Estimates for ideal, clean interfaces

cubic LaP(100) with a rhombohedral RbSmSe<sub>2</sub>(10-11) overlayer | ML-estimated r2SCAN+rVV10 | ideal work of separation (W<sub>sep</sub>): 0.45 J/m^2
NiAs-type RhTe(10-11) with a fcc Pt(100) overlayer | ML-estimated r2SCAN+rVV10 | ideal work of separation (W<sub>sep</sub>): 2.83 J/m^2
hexagonal Mg(10-11) with a cubic RuAl(110) overlayer | ML-estimated r2SCAN+rVV10 | ideal work of separation (W<sub>sep</sub>): 2.71 J/m^2
hexagonal Mg(0001) with a cubic LaRu<sub>2</sub>(110) overlayer | ML-estimated r2SCAN+rVV10 | ideal work of separation (W<sub>sep</sub>): 2.38 J/m^2
hexagonal MgB<sub>2</sub>(0001) with a monoclinic Ni<sub>3</sub>Sn<sub>4</sub>(20-1) overlayer | ML-estimated r2SCAN+rVV10 | ideal work of separation (W<sub>sep</sub>): 3.04 J/m^2
Pca21 HfO2(100) on R-3c InBO3(10-14) | ML-estimated r2SCAN+rVV10 | ideal work of separation (W<sub>sep</sub>): 1.32 J/m^2
CsCl-type HoHg(110) with a rhombohedral Pt<sub>2</sub>Te<sub>3</sub>(0001) overlayer | ML-estimated r2SCAN+rVV10 | ideal work of separation (W<sub>sep</sub>): 1.47 J/m^2
Fm-3m Al(110) on Fm-3m TbAs(100) | ML-estimated r2SCAN+rVV10 | ideal work of separation (W<sub>sep</sub>): 1.15 J/m^2